Machine-learning estimates, not calculations

{"compound": "cubic Rb2PbCl6(111)/trigonal Pd3P2S8(0001) junction", "method": "ML-estimated r2SCAN+rVV10", "ideal work of separation [J/m²]": 0.1}
{"compound": "C2221 Y3TaO7(110) on P21/c NdCuS2(001)", "method": "ML-estimated r2SCAN+rVV10", "ideal work of separation [J/m²]": 1.45}
{"compound": "tetragonal Sn(100)/cubic KHgF3(100) junction", "method": "ML-estimated r2SCAN+rVV10", "remark": "this method failed a lab check: work of separation", "ideal work of separation [J/m²]": 1.79}
{"compound": "I-42m V3S(100) on F-43m AgI(100)", "method": "ML-estimated r2SCAN+rVV10", "remark": "this method failed a lab check: work of separation", "ideal work of separation [J/m²]": 1.43}
{"compound": "film of CuAu(101) on VC(110)", "method": "ML-estimated r2SCAN+rVV10", "remark": "this method has passed no lab check, and failed one on pairs that react", "ideal work of separation [J/m²]": 3.14}
{"compound": "rhombohedral Ni3Se2(10-11)/orthorhombic SrZrO3(010) junction", "method": "ML-estimated r2SCAN+rVV10", "remark": "this method failed a lab check: work of separation", "ideal work of separation [J/m²]": 0.99}
{"compound": "cubic Ag(110)/cubic TaIr3(100) junction", "method": "ML-estimated r2SCAN+rVV10", "ideal work of separation [J/m²]": 3.58}
{"compound": "Pd(001) on PdCoO2(01−11) (delafossite structure)", "method": "ML-estimated r2SCAN+rVV10", "remark": "this method has passed no lab check, and failed one on pairs that react", "ideal work of separation [J/m²]": 2.11}
{"compound": "P63/mmc Mg(10-10) on Pm-3n Nb3Pt(110)", "method": "ML-estimated r2SCAN+rVV10", "ideal work of separation [J/m²]": 3.08}
{"compound": "orthorhombic Mg2PN3(100)/hexagonal BaAgP(10-12) junction", "method": "ML-estimated r2SCAN+rVV10", "ideal work of separation [J/m²]": 0.92}
{"compound": "Fd-3m LaRu2(100) on Im-3m Li(100)", "method": "ML-estimated r2SCAN+rVV10", "ideal work of separation [J/m²]": 1.94}
{"compound": "orthorhombic LaYO3(001)/rhombohedral GeTe(11-20) junction", "method": "ML-estimated r2SCAN+rVV10", "ideal work of separation [J/m²]": 1.17}
{"compound": "tetragonal ZnF2(110)/tetragonal MgF2(100) junction", "method": "ML-estimated r2SCAN+rVV10", "ideal work of separation [J/m²]": 0.83}
{"compound": "hexagonal Pd2Ge(11-21)/tetragonal Sn(100) junction", "method": "ML-estimated r2SCAN+rVV10", "ideal work of separation [J/m²]": 1.71}
{"compound": "cubic Ni(111)/cubic Pd13Te3(111) junction", "method": "ML-estimated r2SCAN+rVV10", "ideal work of separation [J/m²]": 3.04}
{"compound": "monoclinic AlGa3N4(010) [wurtzite (11-20)]/hexagonal K3P(10-10) junction", "method": "ML-estimated r2SCAN+rVV10", "ideal work of separation [J/m²]": 0.77}